Surrogate-model predictions

We ran estimated HSE on the Cr_{i}–Si_{Al} pair in α-Al2O3 (remark: shallow levels aren't counted) and found that its (4+/3+) thermodynamic transition level below the conduction band edge is 6.88 eV. We ran ML-estimated HSE on the C_{i}–Lu_{Hf} pair in o-HfO2 in Pca2_1, orthorhombic (remark: shallow levels aren't counted) and found that its acceptor ionization energy (0/1−) is 3.34 eV.